Predictions of a model fitted to DFT (not calculations).

When trigonal Ba₇PbTa₃₂O₈₈ in P312 is calculated with ML-r²SCAN, the hole effective mass mp* is 6.0 m_0.
When RaPdF6 in R-3 is calculated with ML-r²SCAN, the hole effective mass mp* is 6.6 m_0.
When rhombohedral SrMgSe₂ in R3̄m is calculated with ML-r2SCAN+rVV10, the hole effective mass mp* is 0.77 m_0.
When La2SnO2Se3 in Pnma is calculated with ML-r²SCAN, the hole effective mass mp* is 1.03 m_0.
When SrLaZnTaO6 in P1 is calculated with ML-r²SCAN, the hole effective mass mp* is 2.11 m_0.
We ran ML-r²SCAN on rhombohedral BiAl₃F₁₂ in R3̄c and found that its hole effective mass mp* is 4.2 m_0.
When trigonal SrCa₂As₂ in P3̄m1 is calculated with ML-r2SCAN+rVV10, the hole effective mass mp* is 1.05 m_0.
When monoclinic LiTcO₄ in P2₁/c is calculated with ML-r2SCAN+rVV10, the hole effective mass mp* is 9.1 m_0.